Surrogate-model predictions (not calculations):

ML-r2SCAN+rVV10 gives PbSiGe (space group Cmcm) a T_vis of a 10 nm film of 22 %.
ML-r2SCAN meta-GGA predicts that La2Ir3PdGa4 (space group P-4m2) has an optical dielectric constant (real part, 633 nm) of 0.
ML-r2SCAN+rVV10 gives InSbS3(001) on a CuAlTe2(001) substrate an interface dipole barrier of -0.2 eV.
ML-r2SCAN meta-GGA gives CaCuTeO5 (space group Pbca) (at 300 K) a frequency at 90% cumulative lattice thermal conductivity of 157 cm⁻¹.